Calculated results with some random noise added

Calculations on a nearest-neighbor pair of a vacant oxygen site and fluorine at an oxygen site in α-Al2O3 with approximate HSE06 (remark: F_O–v_O(-2) has rearranged away from the named sites) yield a binding energy (positive if they attract) (F_O(-1) + v_O(-1) → F_O–v_O(-2)) of 1.58 eV.

Calculations on the F_O-N_O complex in polar orthorhombic HfO2 in Pca21 with approximate HSE06 yield a fixed-charge binding energy for F_O(+1) + N_O(-1) → F_O–N_O(0) of 0.47 eV.

Calculations on P on Si's site next to Si on N's site in β-Si3N4 with approximate HSE06 (remark: P_Si–Si_N(0) can rearrange into a lower defect; P_Si–Si_N(-1) can rearrange into a lower defect; P_Si–Si_N can rearrange into a lower defect) yield a location of ε(0/-1) above the valence band edge of 2.62 eV.

Calculations on a Ge_Si substitution in α-quartz SiO2 with approximate HSE06 yield a transition level above valence band (0/-1) of 7.46 eV.

With approximate HSE06, we obtain for In at a site normally held by Ga with the Li interstitial as its nearest neighbour in wurtzite GaN a binding energy with the Fermi level at mid-gap of 0.09 eV.

Calculations on magnesium on the zirconium site next to magnesium in place of one zirconium atom in monoclinic ZrO2 in P21/c with approximate HSE06 yield a thermodynamic charge transition level (-2/-4) from the valence band of 1.22 eV.

Calculations on Ga on Al's site next to Ga on Al's site in wurtzite AlN in P63mc with approximate HSE06 yield a binding energy (positive if they attract) (between neutral defects) of 0.07 eV.

With approximate HSE06, we obtain for P replacing a Si atom paired with a Si_Hf substitution in HfSiO4 in I41/amd a binding energy (positive if they attract) (P_Si(+1) + Si_Hf(0) → P_Si–Si_Hf(+1)) of 1.04 eV.

With approximate HSE06, we obtain for a complex of Ge replacing a C atom and Mg at a C site in diamond (C) an energy of the +1/0 transition above the valence band top of 0.53 eV.

Calculations on the Zr-on-La substitution adjacent to the Hf_La substitutional defect in A-type La2O3 with approximate HSE06 yield a ε(+2/0) − E_V of 3.69 eV.

With approximate HSE06, we obtain for a H_i interstitial beside the O vacancy in Hf0.5Zr0.5O2 in hafnia's polar orthorhombic form, with Hf and Zr in alternate (001) planes a complex binding energy with E_F at the conduction band's bottom of 0.38 eV.

With approximate HSE06, we obtain for the 1NN complex of Al occupying one Si site with the Ni interstitial in diamond cubic Si an energy lowering upon pairing, Al_Si(-1) + Ni_i(0) + h⁺ → Al_Si–Ni_i(0) of 0.67 eV.

Calculations on interstitial B atoms in charge state +1 in 4H-SiC with approximate r2SCAN yield a migration barrier (within the (0 0 1) plane) of 1.18 eV.

Calculations on the interstitial O atom carrying total charge 0 in zinc-blende GaAs with approximate HSE06 yield a long-range migration barrier (in all three dimensions) of 1.48 eV.